Machine-learning estimates, not calculations

## film of Zr9S2(001) on ScNbO4(010)
estimated r2SCAN+rVV10 results
remark: this method failed a lab check: work of separation
interfacial work of separation: 2.32 J m-2

## La(001) bonded to anti-rutile-structured Ti2N(111)
estimated r2SCAN+rVV10 results
remark: this method has passed no lab check, and failed one on pairs that react
interfacial work of separation: 2.05 J m-2